| Formula | Theory | Remark | n-type SBH [eV] |
|---|---|---|---|
| InAs(110)–Pt₇Cu interface | ML-r²SCAN with HSE06 band edges | this method failed a lab check | -0.42 |
| InGaP₂(001)–YPd₃ interface | ML-r²SCAN with HSE06 band edges | this method failed a lab check | 0.78 |
| ScSe on diamond(110) | ML-r²SCAN with HSE06 band edges | this method failed a lab check | 4.30 |
| β-Ga₂O₃(001)–LaZn interface | ML-r²SCAN with HSE06 band edges | this method failed a lab check | -0.10 |
| Si(100)–TiC interface | ML-r²SCAN with HSE06 band edges | this method failed a lab check | 0.31 |
| 4H-SiC(0001)–Pt₇Cu interface | ML-r²SCAN with HSE06 band edges | this method failed a lab check | 1.97 |
| Ni2Si on GaN(000-1) | ML-r²SCAN with HSE06 band edges | this method failed a lab check | 0.82 |
| Ti5Si3 on AlGaN2(0001) | ML-r²SCAN with HSE06 band edges | this method failed a lab check | 0.66 |
| ZnO(0001̄)–Ta₅Si₃ interface | ML-r²SCAN with HSE06 band edges | this method failed a lab check | 0.02 |
| diamond(100)–PtSn₂ interface | ML-r²SCAN with HSE06 band edges | this method failed a lab check | 4.55 |
| Ga₂AsP(110)–TiCr₂ interface | ML-r²SCAN with HSE06 band edges | this method failed a lab check | 0.89 |
| InGaAs₂(001)–PdPb₂ interface | ML-r²SCAN with HSE06 band edges | this method failed a lab check | 0.05 |
| c-BN(001)–CoSi interface | ML-r²SCAN with HSE06 band edges | this method failed a lab check | 3.07 |
| Si(110)–Sc₃RuC₄ interface | ML-r²SCAN with HSE06 band edges | this method failed a lab check | 0.41 |
| ZnO(101̄0)–IrSn₂ interface | ML-r²SCAN with HSE06 band edges | this method failed a lab check | 0.04 |
| β-Ga₂O₃(010)–Co₂P interface | ML-r²SCAN with HSE06 band edges | this method failed a lab check | 0.79 |